A fitted model's guesses for materials that may not exist (not calculations)

Calculations on a (001) slab of LiTl3Cd3BPO9 (space group P-1) with ML-r2SCAN yield a γ_surf of 0.22 J/m^2.
Calculations on a (201) slab of BaSm4Pt4 (space group C2/m) with ML-r2SCAN yield a γ_surf of 0.77 J/m^2.
Calculations on the (110) surface of Rh7Pt5 (space group C2/m) with ML-r2SCAN yield a γ_surf of 2.36 J/m^2.
Calculations on the (11-22) surface of Na3P (space group P63/mmc) with ML-r2SCAN yield a γ_surf of 0.45 J/m^2.
With ML-r2SCAN+rVV10, we obtain for the (111) surface of YRu3O (space group Pm-3m) a γ_surf of 2.08 J/m^2.
Calculations on a (101) slab of LiGa2SbTe2 (space group I-4m2) with ML-r2SCAN+rVV10 yield a γ_surf of 0.55 J/m^2.
With ML-r2SCAN, we obtain for a (110) slab of IrPt2Cu (space group I4/mmm) a γ_surf of 2.20 J/m^2.
Calculations on the (100) surface of Ag3IrTe4 (space group P-43m) with ML-r2SCAN+rVV10 yield a γ_surf of 0.39 J/m^2.